Ba₂Mg₄In₄FeCu(0 0 1) surface (space group I4/mmm) | an ML model of the study of adsorption in HSE06 (starting from r²SCAN+rVV10's structures) | adsorption energy of O by HSE06: -1.04 eV